Approximate values from a learned model for possibly hypothetical materials (not simulated directly)

ML-HSE06 run on Ag1 O6 Ti2 (space group #2) finished: high-frequency dielectric constant = 7.57